Machine-learning estimates, not calculations

Compound & Method & Remark & Work of separation [J/m²] \\
\hline
P63/mcm Zr5Al3C(0001) on Cmc21 Cs2Se3(110) & ML-predicted r²SCAN+rVV10 & this method failed a lab check: work of separation & 2.21 \\
zirconium dihydride (101)/SrMg$_2$Bi$_2$ (10$\bar{1}$1) interface & ML-predicted r²SCAN+rVV10 & this method failed a lab check: work of separation & 0.88 \\
indium arsenide (111)A/SrIn$_2$P$_2$ (0001) interface & ML-predicted r²SCAN+rVV10 & - & 1.2 \\
scandium nitride (001) (rock salt structure)/nickel monoaluminide (110) interface & ML-predicted r²SCAN+rVV10 & this method failed its lab check & 1.23 \\
magnesium telluride (10$\bar{1}$0)/silicon (100) interface & ML-predicted r²SCAN+rVV10 & - & 0.94 \\
Al-terminated titanium aluminum carbide 312 (0001) (312 MAX structure)/barium (110) interface & ML-predicted r²SCAN+rVV10 & this method has passed no lab check, and failed one on pairs that react & 1.6 \\
lead fluoride (110) (fluorite structure)/Cu$_3$Au (111) interface & ML-predicted r²SCAN+rVV10 & this method failed a lab check: a work of adhesion's change between two substrates & 0.51 \\
CoGa$_3$ (111)/lithium arsenide (0001) interface & ML-predicted r²SCAN+rVV10 & this method failed a lab check: work of separation & 1.04 \\